Estimated by a model fitted to DFT

## fluorite-type CaF2 in Fm-3m, interstitial vanadium diffusion, q=+2
surrogate r2SCAN meta-GGA results
migration barrier: 2.45 eV

## 2H-WSe2 in P6_3/mmc, complex formed by the Fe interstitial and P on the Se site
ML-estimated HSE06 hybrid DFT results
binding energy (positive if they attract) (P_Se(-1) + Fe_i(+1) → P_Se–Fe_i(0)): 0.65 eV

## anatase TiO2 in I4_1/amd, V(O)-mediated As(O) diffusion, q=+1
ML-predicted r2SCAN meta-GGA results
migration barrier: 2.26 eV

## 3C-SiC in F-43m, V(Si)-mediated O(Si) diffusion, q=0
surrogate HSE06 hybrid DFT results
migration barrier: 7.07 eV

## alpha-Al2O3 in R-3c, complex formed by P on the O site and F on the O site
estimated HSE06 hybrid DFT results
binding energy (positive if they attract) (F_O(+1) + P_O(+5) → F_O–P_O(+6)): -1.37 eV

## rutile GeO2 in P4_2/mnm, interstitial C (C(i)) diffusion, q=-2
ML-predicted r2SCAN meta-GGA results
migration barrier: 1.89 eV

## monoclinic ZrO2, complex formed by P on the O site and Li on the Zr site
estimated HSE06 hybrid DFT results
remark: shallow levels aren't counted
transition level below conduction band (-2/-4): 1.69 eV

## zinc-blende InP, complex formed by Mg on the In site and Cl on the P site
ML-HSE06 hybrid DFT results
binding energy (positive if they attract) (Cl_P(+2) + Mg_In(-1) → Cl_P–Mg_In(+1)): 1.02 eV